Machine-learning estimates, not calculations

With ML-r2SCAN+rVV10, we obtain for a film of YCo₅(0001) (P6/mmm) on TiSe₂(0001) (P3̄m1) a work of separation per unit area of 1.75 J/m2.
Calculations on CoAl(110) on SrVO3(110) (cubic perovskite structure) with ML-r2SCAN+rVV10 (remark: this method has passed no lab check, and failed one on pairs that react) yield an interface separation energy of 1.4 J/m2.
Calculations on a film of Ta₅Si₃(211) (I4/mcm) on Mo(110) (Im3̄m) with ML-r2SCAN+rVV10 yield a work of separation per unit area of 4.87 J/m2.
Calculations on a film of CaZnF₄(112) (I4₁/a) on Bi₂Te₃(0001) (R3̄m) with ML-r2SCAN+rVV10 yield a work of separation per unit area of 0.26 J/m2.
Calculations on Pm-3m ScPd3(111) on Fm-3m Ac(100) with ML-r2SCAN+rVV10 yield a work of separation per unit area of 2.71 J/m2.
Calculations on a film of Pt₂Ge₃(100) (Pnma) on Ti₃AlN(110) (Pm3̄m) with ML-r2SCAN+rVV10 yield a work of separation per unit area of 4.63 J/m2.
With ML-r2SCAN+rVV10, we obtain for a film of RbCaF₃(110) (Pm3̄m) on RbDyO₂(101̄4) (R3̄m) a work of separation per unit area of 0.72 J/m2.
Calculations on I4/mmm Ba2PbO4(110) on F-43m InAs(110) with ML-r2SCAN+rVV10 yield a work of separation per unit area of 1.23 J/m2.